ML-DFT-r2SCAN predicts that Mg3Sc2Ge4O14 [P2_1] has an energy separation ΔE to the next valence band of 0.003 eV. ML-DFT-r2SCAN predicts that Sr9Mn8Se3O18 [Pmn21] has an energy separation ΔE to the next valence band of 0.002 eV. ML-r2SCAN+rVV10 predicts that Ba3P2S8 [P-3m1] has an energy separation ΔE to the next valence band of 0.162 eV. ML-DFT-r2SCAN gives Rb4V2O5S2 [C2/m] an energy separation ΔE to the next valence band of 0.194 eV.